ML-DFT-r2SCAN predicts that Tl2SrSn2Te4 (P4/mbm, #127) has a Young's modulus (Y) of 40.6 GPa.
ML-DFT-r2SCAN predicts that V2OC (P6_3/mmc, #194) has a Young's modulus (Y) of 331 GPa.
ML-DFT-PBEsol predicts that Y11Si6Ge12 (P1, #1) has a Young's modulus (Y) of 121 GPa.
ML-DFT-r2SCAN predicts that YLu3O5 (P6_3/mmc, #194) has a Young's modulus (Y) of 191 GPa.